# Neural-network predictions

Q: What does ML-r2SCAN+rVV10 give for melt-quenched amorphous Ga₀.₇₃Sn₀.₂₇O₁.₆₄ (remark: a learned potential made the glass)?
A: The ρ is 5.75 g/cm^3.

Task: estimate the ML-r2SCAN meta-GGA result for monoclinic La₂PtSn₃ in No. 8.
Answer: K0 71 GPa

Task: estimate the ML-r2SCAN+rVV10 on a learned potential's paths result for Te migration by the interstitial mechanism in MgZn7Te8 in F-43m (path: the easiest).
Answer: activation barrier for hopping 0.15 eV

Task: estimate the ML-r2SCAN meta-GGA result for orthorhombic MgZr₅O₁₁ in No. 36.
Answer: ΔHf -3.60 eV/atom

Task: estimate the ML model of a learned potential result for melt-quenched amorphous S₀.₆₃Se₀.₂₃Ga₀.₀₈Sb₀.₀₆.
Answer: ρ 3.05 g/cm^3

Task: estimate the ML-r2SCAN+rVV10 with HSE06 band edges result for SiO₂(110) [I-42d] on a GaGeTe(0001) substrate.
Answer: Ev(SiO₂) - Ev(GaGeTe) -4.36 eV

Task: estimate the ML-r2SCAN+U+rVV10 result for the (100) surface of Cu2Ga2Se5 in Pna21.
Answer: surface energy γ 0.49 J m⁻²

Task: estimate the ML-PBE0 result for monoclinic Cd₂SeO₅ in No. 15.
Answer: ion-clamped dielectric constant 3.67

Task: estimate the ML-r2SCAN+rVV10, quasi-harmonic to first order result for trigonal Ba₃Be₃Tl₃Si₂₉ in No. 156.
Answer: mean linear thermal expansion coefficient at room temperature from r2SCAN 7.5 ppm/°C

Task: estimate the ML-r2SCAN meta-GGA result for BiTi deposited on a-Al₂O₃ (remark: a learned potential made the glass).
Answer: unrelaxed work of separation 0.50 J m⁻²

Q: What does ML-r2SCAN meta-GGA give for MgZnIn4Se4S4 in F-43m?
A: The rigidity modulus is 26.3 GPa.

Q: What does ML-HSE06 + spin-orbit coupling give for Hg0.625Zn0.375S0.8125Te0.1875/Zn0.0625Cd0.9375S on CdS0.8125Te0.1875(001) (remark: this method failed a lab check)?
A: The Ev(Hg₀.₆₂₅Zn₀.₃₇₅S₀.₈₁₂₅Te₀.₁₈₇₅) - Ev(Zn₀.₀₆₂₅Cd₀.₉₃₇₅S) is 0.73 eV.